Surrogate-model predictions

crystal & functional & remark & result \\
\hline
tetragonal lead titanate (100) with a NaInSe₂(101̄4) overlayer & ML-predicted r2SCAN+rVV10 & - & interface separation energy 1.11 J/m2 \\
nickel monoaluminide (110)–anti-anatase-structured dimolybdenum nitride (101) interface & ML-predicted r2SCAN+rVV10 & this method has passed no lab check, and failed one on pairs that react & work of interfacial separation per unit area 2.99 J/m2 \\
copper(001)–Ta-ended CuAl2-structured ditantalum boride (001) interface & ML-predicted r2SCAN+rVV10 & this method has passed no lab check, and failed one on pairs that react & work of interfacial separation per unit area 4.26 J/m2 \\
Fddd TiGe2(010) on P4/nmm ZrSiSe(001) & ML-predicted r2SCAN+rVV10 & - & interface separation energy 0.57 J/m2 \\
magnesium tantalate (100) with a titanium aluminide (110) overlayer & ML-predicted r2SCAN+rVV10 & this method failed a lab check: work of separation & interface separation energy 1.5 J/m2 \\
Ba₂ZnN₂(101) with a titanium monoboride (001) overlayer & ML-predicted r2SCAN+rVV10 & this method failed a lab check: work of separation & interface separation energy 2.21 J/m2 \\
Zn(0001) on Mo-ended Mo3Si(110) (A15 structure) & ML-predicted r2SCAN+rVV10 & this method has passed no lab check, and failed one on pairs that react & work of interfacial separation per unit area 3.77 J/m2 \\
F-43m GaSb(100) on F-43m ScNiSb(100) & ML-predicted r2SCAN+rVV10 & - & interface separation energy 2.29 J/m2 \\